Surrogate-model predictions

cubic AlP (111)A covered by hexagonal WN (0001) / ML-r2SCAN+rVV10 (remark: this method failed a lab check: work of separation) / work of separation 3.69 J/m²
CsCl-type ThTe (111) covered by rhombohedral Pt2Te3 (0001) / ML-r2SCAN+rVV10 / work of separation 1.84 J/m²
tetragonal FeGa3 (001) covered by tetragonal Cu2ZnSiTe4 (001) / ML-r2SCAN+rVV10 / work of separation 1.39 J/m²
fcc Pt (100) covered by C49 ZrSi2 (021) / ML-r2SCAN+rVV10 / work of separation 4.89 J/m²
tetragonal TaAs (001) covered by hexagonal TaS2 (0001) / ML-r2SCAN+rVV10 / work of separation 2.78 J/m²
Fm-3m ErSb(100) on Fm-3m DyH2(111) / ML-r2SCAN+rVV10 / work of separation 1.34 J/m²
P63/mmc Ti(0001) on I-42d CuGaSe2(103) / ML-r2SCAN+rVV10 (remark: this method failed a lab check: work of separation) / work of separation 2.94 J/m²
tetragonal Ti5Te4 (110) covered by hexagonal WC (10-10) / ML-r2SCAN+rVV10 / work of separation 1.78 J/m²